Rough figures, taken from calculations and perturbed at random.

If you need the association energy (energy cost of separating the pair) for EF = Ev + Eg/2 for interstitial H next to interstitial H in wurtzite ZnO (P63mc), approximate HSE06 gives about -0.2 eV.
The ΔE_seg per defect that approximate r²SCAN (Ansatz, on a learned potential's structure, mesh ang: 32) assigns to the Cu Σ11(332) grain boundary with O at interstitial site 1 and S substituted at the tight site is about -0.46 eV.
Applied to Te_As at the AlAs/GaAs(001) interface (2D concentration of 1.56×10¹⁴ atoms per cm²), approximate HSE06 gives the solute energy within AlAs referenced to that within GaAs as about 0.0 eV.
In this work, the rigid work of separation for single-layer MoSSe (S side down) on a Rh(110) electrode at the approximate r²SCAN+rVV10 level is 1.6 J/m2.
The approximate HSE06 result for the metastable trap level Et − Ev (+2/+1) of the vacancy-zinc pair (Vac_{Sb}–Zn_{Ga}) in GaSb (gallium antimonide) is about 0.4 eV.
For the ΔE_seg per defect of a Σ11(113) Co grain boundary with C segregated to interstitial site 1, approximate LDA (VASP, mesh ang: 32) yields -0.3 eV.
Modelling rhombohedral GeTe(112̄0) with a hexagonal BN(0001) overlayer with approximate r²SCAN+rVV10 with HSE06 band edges, one finds that the barrier height for electrons going from the substrate to the film is 2.46 eV.
